Approximate values from a learned model for known or invented materials.

crystal & symmetry & theory & remark & result \\
\hline
ruthenium monosilicide & #187 & ML-r2SCAN & - & average linear thermal expansivity at room temperature 7.1 ×10⁻⁶ K⁻¹ \\
P3̄m1 CaCd₂P₂(0001) on top of I4₁/a CaWO₄(001) & - & ML-r2SCAN+rVV10 & this method failed a lab check & work of separation 0.48 J/m^2 \\